# Predictions of a model fitted to DFT for possibly hypothetical materials (not first-principles results)

| formula | method | barrier height ΦBn [eV] |
|---|---|---|
| Al(001)/SrF2(110) | ML-r2SCAN+rVV10 with HSE06 band edges | 2.9 |